Q: What does ML-r2SCAN+rVV10 with HSE06 band edges give for the V(O) defect in PtPoO4 (space group #12) (under the most favorable growth conditions for the defect) (remark: further charges may be stable)?
A: The formation energy (E_F = E_g/2) is 1.24 eV.

Q: What does an ML model of the study of a defect (r2SCAN, against HSE06's band edges, with one trapped carrier's self-interaction removed) give for the H(i) defect in La3O4I (space group #123) (remark: further charges may be stable)?
A: The defect formation energy at mid-gap under the most favorable growth conditions is 0.72 eV.

Q: What does an ML model of the study of a defect (r2SCAN, against HSE06's band edges) give for the Ga(i) defect in yttrium orthoscandate (space group #73) (remark: further charges may be stable)?
A: The defect formation energy at mid-gap under the most favorable growth conditions is 1.57 eV.

Task: estimate the ML-r2SCAN+rVV10 with HSE06 band edges result for the Cl(S) defect in indium(II) sulfide (space group #160) (under the most favorable growth conditions for the defect) (remark: further charges may be stable).
Answer: formation energy (E_F = E_g/2) 0.52 eV

Task: estimate the ML-r2SCAN with HSE06 band edges result for the C(N) defect in Zr2N2Se (space group #194) (under the most favorable growth conditions for the defect) (remark: further charges may be stable).
Answer: formation energy (E_F = E_g/2) 1.62 eV

Q: What does an ML model of the study of a defect (r2SCAN+rVV10, against HSE06's band edges) give for the Li(Zn) defect in zinc diazide (space group #14) (remark: further charges may be stable)?
A: The defect formation energy at mid-gap under the most favorable growth conditions is 0.04 eV.

Q: What does ML-r2SCAN with HSE06 band edges give for the V(Ba) defect in Ba6ZrSn2O12 (space group #4) (under the most favorable growth conditions for the defect) (remark: further charges may be stable)?
A: The formation energy (E_F = E_g/2) is 0.53 eV.

Q: What does ML-r2SCAN with HSE06 band edges give for Mg on In's site in InGa3P4 (space group P-43m) (in the growth that favours it most) (remark: further charges may be stable)?
A: The formation energy (E_F = E_g/2) is 0.30 eV.

Q: What does ML-r2SCAN with HSE06 band edges give for the Si(Ga) defect in BaSr2GaO4F (space group #140) (under the most favorable growth conditions for the defect) (remark: further charges may be stable)?
A: The formation energy (E_F = E_g/2) is -0.51 eV.

Task: estimate the ML-r2SCAN+rVV10 with HSE06 band edges result for the Zr(W) defect in WZrS4 (space group #164) (under the most favorable growth conditions for the defect) (remark: further charges may be stable).
Answer: formation energy (E_F = E_g/2) 1.08 eV

Task: estimate the ML model of the study of a defect (r2SCAN, against HSE06's band edges) result for the Li(Ca) defect in Ca4ZrTi3Si4O20 (space group #2) (remark: further charges may be stable).
Answer: defect formation energy at mid-gap under the most favorable growth conditions 0.81 eV

Task: estimate the ML-r2SCAN+rVV10 with HSE06 band edges result for the Mg(Ga) defect in half-Heusler TaPtGa (under the most favorable growth conditions for the defect) (remark: further charges may be stable).
Answer: formation energy (E_F = E_g/2) 0.99 eV